MgCd₂S₃ (space group Imm2) / ML-r²SCAN+rVV10 and r²SCAN / highest transverse thin-film piezoelectric coefficient e31,f: 0.346 C m⁻²
film of SrSe(100) on Ba₃P₁₄(010) / ML-r²SCAN+rVV10 with HSE06 band edges / conduction-band edge of SrSe above that of Ba₃P₁₄: 0.71 eV
Ca₂Rh₄GaP₃ (space group P4̄m2) / ML-DFT-r2SCAN / C33: 222 GPa
Sr₂PdPt₃Fe₄ (space group P4̄m2) / ML-DFT-r2SCAN / LSPR quality factor −ε′/ε″ (λ = 633 nm): 0.20